Estimates for ideal, clean interfaces

crystal; functional; remark; result
Rh(111) (Fm-3m)/BaSe3(100) (P-421m); estimated r²SCAN+rVV10; this method failed a lab check: work of separation; work per unit area to separate the interface into two free surfaces 2.6 J/m^2
ErAs(100) (Fm-3m)/LaLuO3(001) (Pnma); estimated r²SCAN+rVV10; this method failed a lab check: work of separation; work per unit area to separate the interface into two free surfaces 1.17 J/m^2
NbIr(101) (P4/mmm)/TiSi2(010) (Cmcm); estimated r²SCAN+rVV10; -; work per unit area to separate the interface into two free surfaces 4.48 J/m^2
Pm-3m CuAu3(100) on Pm-3m BaMoO3(111); estimated r²SCAN+rVV10; -; work per unit area to separate the interface into two free surfaces 2.67 J/m^2
NbAu2(10-10) (P6/mmm)/YIr2(110) (Fd-3m); estimated r²SCAN+rVV10; -; work per unit area to separate the interface into two free surfaces 4.9 J/m^2
Li(110) on ZnO(11−20) (wurtzite structure); estimated r²SCAN+rVV10; this method failed a lab check: a work of adhesion's change between two substrates; reversible work per unit area to separate the interface into two free surfaces 1.85 J/m^2
NaCl(110) (Fm-3m)/NaI(110) (Fm-3m); estimated r²SCAN+rVV10; -; work per unit area to separate the interface into two free surfaces 0.27 J/m^2
Ta(110) (Im-3m)/ZrNi3(0001) (P63/mmc); estimated r²SCAN+rVV10; -; work per unit area to separate the interface into two free surfaces 4.5 J/m^2
Nb(110)/orthorhombic perovskite-structured LaInO3(100); estimated r²SCAN+rVV10; this method failed a lab check: a work of adhesion's change between two substrates; reversible work per unit area to separate the interface into two free surfaces 3 J/m^2
NbPd3(001) (I4/mmm)/NbAs2(20-1) (C2/m); estimated r²SCAN+rVV10; -; work per unit area to separate the interface into two free surfaces 3.3 J/m^2
Ag3Sn(001) (Pmmn)/YZn(100) (Pm-3m); estimated r²SCAN+rVV10; -; work per unit area to separate the interface into two free surfaces 2.38 J/m^2
YOF(01-12) (R-3m)/GaP(111)B (F-43m); estimated r²SCAN+rVV10; -; work per unit area to separate the interface into two free surfaces 1.01 J/m^2
NbPd3(001) (I4/mmm)/FeB(110) (Pnma); estimated r²SCAN+rVV10; -; work per unit area to separate the interface into two free surfaces 4.06 J/m^2
MoO2(010) (P21/c)/Pt(110) (Fm-3m); estimated r²SCAN+rVV10; -; work per unit area to separate the interface into two free surfaces 1.7 J/m^2
Fm-3m ZrN(100) on R-3m NaLuS2(0001); estimated r²SCAN+rVV10; this method failed a lab check: work of separation; work per unit area to separate the interface into two free surfaces 0.59 J/m^2
Y(0001)/N-ended δ-MoN-structured MoN(11−20); estimated r²SCAN+rVV10; this method has passed no lab check, and failed one on pairs that react; reversible work per unit area to separate the interface into two free surfaces 3.65 J/m^2